A fitted model's guesses for possibly hypothetical materials (not simulated directly):

formula & functional & remark & valence offset (film less substrate) [eV] \\
\hline
Pm-3m SrTiO3(110) on Pm-3m K3AuO(110) & ML-r²SCAN+rVV10 with HSE06 band edges & - & -2.67 \\
WO3(001) [P4/nmm]/ZnGeN2(010) [Pna2_1] & ML-r²SCAN+rVV10 with HSE06 band edges & - & -1.55 \\
Te(10-10) [P3_121]/NdGaO3(100) [Pnma] & ML-r²SCAN+rVV10 with HSE06 band edges & 4f levels left out & 3.00 \\
RuP2(010) [Pnnm]/LaRhO3(001) [Pnma], coincidence cell 2 & ML-r²SCAN+rVV10 with HSE06 band edges & - & 0.23 \\
Te(10-10) [P3_121]/CdP2(100) [Pna2_1] & ML-r²SCAN+rVV10 with HSE06 band edges & - & 0.48 \\
CsBr(110) [Pm-3m]/Ge(111) [Fd-3m] & ML-r²SCAN+rVV10 with HSE06 band edges & - & -3.19 \\
BaTiF6(11-20) [R-3m]/MgMoO4(110) [C2/m] & ML-r²SCAN+rVV10 with HSE06 band edges & - & -2.73 \\
I-42d CuGaSe2(110) on P42/mnm GeO2(110) & ML-r²SCAN+rVV10 with HSE06 band edges & - & 3.06 \\
Cu2HgSiTe4(001) [I-42m]/BaTiO3(110) [P4mm] & ML-r²SCAN+rVV10 with HSE06 band edges & - & 2.77 \\
PbO(100) [Pbcm]/NiTiO3(0001) [R-3] & ML-r²SCAN+rVV10 with HSE06 band edges & - & 0.26 \\
Y2MoO6(010) [C2/c]/MgSc2S4(110) [Fd-3m] & ML-r²SCAN+rVV10 with HSE06 band edges & - & -1.50 \\
Si3Ge(112) [P-4m2] [diamond structure (110)]/CaF2(110) [Fm-3m] & ML-r²SCAN+rVV10 with HSE06 band edges & - & 6.38 \\
Pnma ScAlO3(001) on Cmc21 Bi2GeO5(100) & ML-r²SCAN+rVV10 with HSE06 band edges & - & -0.16 \\
K2S(110) [Fm-3m]/BaTiO3(210) [P4mm], coincidence cell 3 & ML-r²SCAN+rVV10 with HSE06 band edges & - & 0.74 \\
I-42m Cu2WS4(001) on Pnma CsPbBr3(010) & ML-r²SCAN+rVV10 with HSE06 band edges & - & -0.99 \\
Gd3NbO7(100) [Cmcm]/CdF2(110) [Fm-3m] & ML-r²SCAN+rVV10 with HSE06 band edges & 4f levels left out & 2.36 \\